Rough figures, taken from calculations and perturbed at random

1. monoclinic HfO2 in P21/c, No. 14, S-Mg pair (SO–MgHf): approximate HSE06 hybrid DFT (remark: Mg_Hf–S_O(+4) may not be converged) association energy (energy cost of separating the pair) for (Mg_Hf-S_O)^4+ formed from Mg_Hf^0 + S_O^4+ 4.26 eV